Surrogate-model predictions

formula	symmetry	case	theory	remark	result
α-Al2O3	R-3c	complex of barium at an aluminum site and substitutional beryllium on the aluminum sublattice	ML-estimated HSE06	shallow levels aren't counted	0/-1 thermodynamic level (from VBM) 1.79 eV
3C-SiC	F-43m	complex of Ge on the Si site and S replacing a C atom	ML-HSE06	-	binding energy (positive if they attract) (Ge_Si(0) + S_C(+2) → Ge_Si–S_C(+2)) -0.09 eV
bulk 2H-WSe2	-	one Na atom in place of a host W atom adjacent to O substituting for Se	ML-predicted HSE06	-	binding energy (positive if they attract) (Na_W(-1) + O_Se(0) → Na_W–O_Se(-1)) 1.18 eV
BN	F-43m	interstitial Be next to interstitial H	ML-estimated HSE06	-	energy gain upon Be_i(+1) + H_i(0) → Be_i–H_i(+1) 3.47 eV
TiO2	-	Pd interstitial carrying total charge 0, rutile	ML-estimated r2SCAN	-	energy barrier for diffusion (excluding formation) 0.7 eV
zinc-blende GaAs	F-43m	F_As-Zn_Ga complex	ML-estimated HSE06	-	neutral binding energy 1.52 eV
monoclinic HfO2	-	F occupying one O site and the I_O substitutional defect side by side	ML-estimated HSE06	shallow levels aren't counted	transition level below conduction band (+8/+6) 5.56 eV
wurtzite GaN	-	first-neighbour pair formed by a single Ga interstitial and an extra Li atom between lattice sites	ML-predicted HSE06	-	complex binding energy for total charge 0 0.39 eV